K2AmWO4(VO4) in Cmc21 / ML-r²SCAN / predicted bandgap: 0.74 eV
Y15Zr22C40 in R-3m / ML-r²SCAN / predicted bandgap: 0.00 eV
BiScO3/LaScxY1−xO3 (x = 0.5) heterojunction on SrTiO3(001) / an ML model of a dielectric-dependent hybrid+SOC (remark: this method failed a lab check) / band offset CBM(LaSc0.5Y0.5O3) − CBM(BiScO3): 2.14 eV
ScCoZn11 in C2/m / ML-r²SCAN / predicted bandgap: 0.00 eV
YbLuSiPPd2 in I4/m, Yb and Pd on each other's sites, charge: 0 / ML-r²SCAN / antisite pair formation energy (nearby sites): 2.61 eV
Pb21Se4S3 in C2/m, #12 / ML-r²SCAN / ΔEf: -0.28 eV/atom
NaAlGe2C3 in P42/mmc, #131, (221) face / ML-r²SCAN / surface energy: 0.95 J m⁻²
Bi14O16(SO4)5 in C2, #5, O self-interstitial / ML-DD-RSH-CAM (remark: further charges may be stable) / (1+/0) thermodynamic transition level above the valence band edge: 1.57 eV
Si1−xGex (x = 0.3125)/Si0.0625Ge0.90625Sn0.03125 heterojunction on Si0.4375Ge0.5625(110) / ML-HSE06+SOC (remark: this method failed a lab check) / band offset CBM(Si0.0625Ge0.90625Sn0.03125) − CBM(Si0.6875Ge0.3125): 0.17 eV
AlxGa1−xN (x = 0.625)/Mg0.125Cd0.125Zn0.75O heterojunction on Al0.9375Ga0.0625N(0001) / ML-HSE06+SOC (remark: this method failed a lab check) / band offset CBM(Mg0.125Cd0.125Zn0.75O) − CBM(Al0.625Ga0.375N): -1.36 eV
BaY3Mg4 in P4/mmm / ML-r²SCAN / plasma frequency: 2.89 eV
Ba2La2Ge4O13 in C2/c, #15 / ML-r²SCAN / ΔEf: -2.68 eV/atom
Mg3HfIn2 in P4/mmm, #123 / ML-r²SCAN / plasma frequency: 5.07 eV
ZrSi/AlGaN2 (000-1) interface / ML-r²SCAN with HSE06 band edges (remark: this method failed a lab check) / electron Schottky barrier: 1.39 eV
Zn2CaB6O12 in R-3, #148, Zn–Ca antisite pair, charge: 0 / ML-r²SCAN+U / antisite pair formation energy (nearby sites): 1.26 eV
Ba2VN3 in Cmce, #64, Si replacing vanadium, in the growth that favours it most / ML-r²SCAN with HSE06 band edges (remark: further charges may be stable) / formation energy for EF in the middle of the band gap: 0.32 eV
Na6MgTe4 in P63mc, #186 / ML-HSE / predicted bandgap: 2.81 eV
calcium monoselenide in Pnma, #62, Se vacancy diffusion, ion charge: -2, path: the easiest / ML-r²SCAN+rVV10 on a learned potential's paths / migration energy: 1.47 eV
CaSbF7 in P21/m, #11 / ML-r²SCAN (remark: without LO-TO splitting) / highest Γ-point phonon frequency: 675 cm-1
1L MoTe2 on a Ta (111) electrode / ML-r²SCAN+rVV10 with HSE06 band edges (remark: this method failed a lab check) / electron Schottky barrier: 0.63 eV
Na2CuV2O7 in C2/c, #15, (001) face, from the bulk band edges / ML-r²SCAN / ionization energy: 5.92 eV
TaN (10-10) [P-62m]/MoO3 (100) / ML-r²SCAN+rVV10 (remark: this method failed a lab check) / work of separation W_sep: 2.89 J m⁻²
film of a-B0.8Ta0.2O1.7 on 1L WS2 / ML-r²SCAN with hybrid band edges (remark: a learned potential made the glass; this method failed a lab check) / band offset CBM(B0.8Ta0.2O1.7) − CBM(WS2): 1.56 eV
Au (111)/LaScO3 (100) / ML-r²SCAN+rVV10 with HSE06 band edges / electron Schottky barrier: 3.16 eV
non-crystalline Y2O3–SiO2–MgO (22 mol% Y2O3, 41.5 mol% SiO2, 36.6 mol% MgO) / ML-r²SCAN (remark: a learned potential made the glass) / predicted band gap including tail states: 4.39 eV
Li2Hf2IrPtAlSn in Cc, (010) surface / ML-r²SCAN / ionization energy: 3.40 eV
Sb (0001)/AlN (11−20) / ML-r²SCAN+rVV10 with HSE06 band edges / electron Schottky barrier: 3.38 eV
SbCa3Pt in Pbcm, #57, (103) face / ML-r²SCAN / surface energy: 0.68 J m⁻²
Hf4GaC2 in R-3m, (0001) surface / ML-r²SCAN / surface energy: 1.88 J m⁻²
ScPd on GaN(0001) / ML-r²SCAN with HSE06 band edges (remark: this method failed a lab check) / electron Schottky barrier: 0.91 eV
In6Ge2Al in Immm / ML-r²SCAN / predicted bandgap: 0.00 eV
NaYS2 (10-11)/PbSb2O6 (10-11) heterojunction / ML-r²SCAN+rVV10 with HSE06 band edges / band offset VBM(NaYS2) − VBM(PbSb2O6): 0.85 eV